ordered Ba$_{0.5}$Sr$_{0.5}$Sb$_2$ (Pm, #6) by ML-r²SCAN => bulk over shear modulus 1.79
Nb$_2$C (Pbcn, #60) by ML-r²SCAN => bulk over shear modulus 2.04
Ti$_2$ZnIn$_3$FeCu (Amm2, #38) by ML-r²SCAN => bulk over shear modulus 2.09
Y$_3$Ni$_4$ (R$\bar{3}$, #148) by ML-r²SCAN => bulk over shear modulus 3.60
Sb2Se2Te (R-3m) by ML-r2SCAN+rVV10 => bulk over shear modulus 1.61
TaV$_5$Sn$_2$ (P$\bar{4}$m2, #115) by ML-r²SCAN => bulk over shear modulus 2.25
Y$_3$Rh$_2$Ge$_3$ (C2/m, #12) by ML-r²SCAN => bulk over shear modulus 1.98
TlC$_3$O$_4$N (Pbca, #61) by ML-r²SCAN => bulk over shear modulus 2.47
La$_5$RuIr$_4$ (P4/mmm, #123) by ML-r²SCAN => bulk over shear modulus 4.67
P$_4$H$_{22}$Cl$_3$O$_{10}$Pr (P$\bar{1}$, #2) by ML-r2SCAN+rVV10 => bulk over shear modulus 2.46
Pt$_2$MnNi$_3$ (P6$_3$/mmc, #194) by ML-r²SCAN => bulk over shear modulus 2.42
LaMg$_5$In$_7$ (Imm2, #44) by ML-r²SCAN => bulk over shear modulus 2.52
SrCaAuAl (Amm2) by ML-r²SCAN => bulk over shear modulus 2.76
P$_2$ON (R$\bar{3}$m, #166) by ML-r²SCAN => bulk over shear modulus 1.98
Sc$_2$ZrFeCu$_2$Ag$_3$ (Cm, #8) by ML-r²SCAN => bulk over shear modulus 3.10
Sc$_5$Hf$_3$N$_8$ (R$\bar{3}$m, #166) by ML-r²SCAN => bulk over shear modulus 1.28